Surrogate-model predictions for real and hypothetical materials:

Calculations on antisite Se on the Ge sublattice in Ag2BeGeSe4 [I-4] with ML-DFT-HSE06 (remark: further charges may be stable) yield an acceptor ionization energy (0/1-) of 1.4 eV. With ML-DD-RSH-CAM, we obtain for a C dopant on a P site in CdP2 [P43212] (remark: further charges may be stable) an acceptor ionization energy (0/1-) of 0.6 eV.